Estimates for ideal, clean interfaces

titanium trialuminide (101) [I4/mmm] deposited on hafnium germanate (001) [I4$_1$/a]
functional: surrogate r2SCAN+rVV10
remark: this method failed a lab check: work of separation
work of interfacial separation: 2.21 J/m2

PrHg(111) [Pm-3m] deposited on MgO$_2$H$_2$(0001) [P-3m1]
functional: surrogate r2SCAN+rVV10
remark: this method failed a lab check: work of separation
work of interfacial separation: 0.87 J/m2